Estimated by a model fitted to DFT

When the La_{Al}–Ni_{i} complex in theta-alumina (space group C2/m, No. 12) is calculated with ML-HSE06 hybrid DFT, the binding energy (positive if they attract) (Fermi level at the conduction band's bottom) is 0.35 eV. When the Li_{Hf}–W_{Hf} complex in monoclinic hafnium oxide (space group P21/c, No. 14) is calculated with ML-predicted HSE06 hybrid DFT, the binding energy (positive if they attract) (between neutral defects) is 4.53 eV.